# A fitted model's guesses for materials that may not exist (not calculations)

We ran ML-r2SCAN with HSE06's shift on amorphous Hf69Ni14Ti10La7 oxide (remark: a learned potential made the glass; this method failed a lab check) and found that its estimated Eg (Tauc) is 4.4 eV.
We ran ML-r2SCAN with HSE06's shift on amorphous 47SnO₂·31SiO₂·22WO₃ (remark: a learned potential made the glass; this method failed a lab check) and found that its estimated Eg (Tauc) is 3.9 eV.
When amorphous 56.2Ta₂O₅·26.6HfO₂·17.2ZrO₂ is calculated with ML-r2SCAN with HSE06's shift (remark: a learned potential made the glass; this method failed a lab check), the estimated Eg (Tauc) is 4.7 eV.
When a-Zr₀.₆₆La₀.₃₄O₀.₇₃₂N₀.₇₃₂ is calculated with ML-r2SCAN with HSE06's shift (remark: a learned potential made the glass; this method failed a lab check), the estimated Eg (Tauc) is 3.0 eV.
We ran ML-r2SCAN with HSE06's shift on a-Nb₃₂Sb₈Te₆₀ (remark: a learned potential made the glass; this method failed a lab check) and found that its estimated Eg (Tauc) is 1.3 eV.
When a-Si₀.₅₉Ca₀.₃₉Ti₀.₀₂O₀.₈₅₆N₀.₅₀₃ is calculated with ML-r2SCAN with HSE06's shift (remark: a learned potential made the glass; this method failed a lab check), the estimated Eg (Tauc) is 4.4 eV.
When amorphous 48Ga₂O₃·44Y₂O₃·8Al₂O₃ is calculated with ML-r2SCAN with HSE06's shift (remark: a learned potential made the glass; this method failed a lab check), the estimated Eg (Tauc) is 4.5 eV.
When a-In₂₄Ta₈As₃₀Sb₃₈ is calculated with ML-r2SCAN with HSE06's shift (remark: a learned potential made the glass; this method failed a lab check), the estimated Eg (Tauc) is 0.5 eV.
When amorphous 96SiO₂·4MgO is calculated with ML-r2SCAN with HSE06's shift (remark: a learned potential made the glass; this method failed a lab check), the estimated Eg (Tauc) is 7.7 eV.
We ran ML-r2SCAN with HSE06's shift on amorphous Ir70Ca17P13 oxide (remark: a learned potential made the glass; this method failed a lab check) and found that its estimated Eg (Tauc) is 3.8 eV.
We ran ML-r2SCAN with HSE06's shift on a-Hf₀.₈₃Zr₀.₀₉Si₀.₀₈O₁.₁₅N₀.₅₆₇ (remark: a learned potential made the glass; this method failed a lab check) and found that its estimated Eg (Tauc) is 3.6 eV.
We ran ML-r2SCAN with HSE06's shift on a-Ga₂₅As₂₈Se₄₇ (remark: a learned potential made the glass; this method failed a lab check) and found that its estimated Eg (Tauc) is 1.4 eV.
We ran ML-r2SCAN with HSE06's shift on amorphous 70.9Al₂O₃·29.1CaO (remark: a learned potential made the glass; this method failed a lab check) and found that its estimated Eg (Tauc) is 5.5 eV.
When amorphous 56.9Ta₂O₅·19.5SiO₂·17.9TiO₂·5.7Ga₂O₃ is calculated with ML-r2SCAN with HSE06's shift (remark: a learned potential made the glass; this method failed a lab check), the estimated Eg (Tauc) is 4.6 eV.
When a-Li₁₆As₂₃Se₆₁ is calculated with ML-r2SCAN with HSE06's shift (remark: a learned potential made the glass; this method failed a lab check), the estimated Eg (Tauc) is 1.6 eV.
We ran ML-r2SCAN with HSE06's shift on a-Si₀.₄₈Al₀.₃₇Sr₀.₁₅O₀.₆₆₆N₀.₆₆₆ (remark: a learned potential made the glass; this method failed a lab check) and found that its estimated Eg (Tauc) is 4.8 eV.
We ran ML-r2SCAN with HSE06's shift on a-Ge₂₄As₆Te₂₀Se₅₀ (remark: a learned potential made the glass; this method failed a lab check) and found that its estimated Eg (Tauc) is 1.2 eV.
When amorphous 82.4TeO₂·10Nb₂O₅·7.6Bi₂O₃ is calculated with ML-r2SCAN with HSE06's shift (remark: a learned potential made the glass; this method failed a lab check), the estimated Eg (Tauc) is 3.6 eV.
We ran ML-r2SCAN with HSE06's shift on amorphous 52GeO₂·18HfO₂·18PbO·12SiO₂ (remark: a learned potential made the glass; this method failed a lab check) and found that its estimated Eg (Tauc) is 4.6 eV.
We ran ML-r2SCAN with HSE06's shift on a-Zr₀.₆₆Si₀.₂₄Y₀.₁O₁.₁₆₅N₀.₅₂₃ (remark: a learned potential made the glass; this method failed a lab check) and found that its estimated Eg (Tauc) is 3.6 eV.
When Zn₆₃Sb₃₇ metallic glass is calculated with ML-r2SCAN with HSE06's shift (remark: a learned potential made the glass; this method failed a lab check), the estimated Eg (Tauc) is 0.9 eV.
We ran ML-r2SCAN with HSE06's shift on a-Ge₅₃Te₂₅Se₂₂ (remark: a learned potential made the glass; this method failed a lab check) and found that its estimated Eg (Tauc) is 0.5 eV.
When amorphous 36.5Ta₂O₅·22.2La₂O₃·41.3SiO₂ is calculated with ML-r2SCAN with HSE06's shift (remark: a learned potential made the glass; this method failed a lab check), the estimated Eg (Tauc) is 5.1 eV.
When amorphous Ta64Al28Zr8 oxide is calculated with ML-r2SCAN with HSE06's shift (remark: a learned potential made the glass; this method failed a lab check), the estimated Eg (Tauc) is 4.8 eV.
When amorphous Ti46La37Pb9Bi8 oxide is calculated with ML-r2SCAN with HSE06's shift (remark: a learned potential made the glass; this method failed a lab check), the estimated Eg (Tauc) is 3.9 eV.
When a-Ge₁₃Sb₁₅Se₇₂ is calculated with ML-r2SCAN with HSE06's shift (remark: a learned potential made the glass; this method failed a lab check), the estimated Eg (Tauc) is 1.5 eV.
We ran ML-r2SCAN with HSE06's shift on amorphous 37SiO₂·36WO₃·27ZrO₂ (remark: a learned potential made the glass; this method failed a lab check) and found that its estimated Eg (Tauc) is 4.4 eV.
When a-Si₀.₉₁Y₀.₀₉O₀.₇₀₈N₀.₈₃₁ is calculated with ML-r2SCAN with HSE06's shift (remark: a learned potential made the glass; this method failed a lab check), the estimated Eg (Tauc) is 4.8 eV.
When amorphous Ge28As12Se60 is calculated with ML-r2SCAN with HSE06's shift (remark: a learned potential made the glass; this method failed a lab check), the estimated Eg (Tauc) is 1.5 eV.
We ran ML-r2SCAN with HSE06's shift on amorphous 55.5B₂O₃·12.6Al₂O₃·21.8SiO₂·10.1SnO₂ (remark: a learned potential made the glass; this method failed a lab check) and found that its estimated Eg (Tauc) is 5.7 eV.
We ran ML-r2SCAN with HSE06's shift on a-B₀.₄₅Si₀.₃₉Al₀.₁₆O₀.₆₇₈N₀.₆₇₈ (remark: a learned potential made the glass; this method failed a lab check) and found that its estimated Eg (Tauc) is 5.0 eV.
When amorphous Si13Ti15Te58Se14 is calculated with ML-r2SCAN with HSE06's shift (remark: a learned potential made the glass; this method failed a lab check), the estimated Eg (Tauc) is 1.0 eV.